# Learned estimates of DFT results for possibly hypothetical materials (not simulated directly)

ML-r2SCAN+rVV10 predicts that P6/mmm AlB2(10-11) on Ia-3 Dy2O3(110) (remark: this method failed a lab check) has a W_sep of 1.45 J m⁻².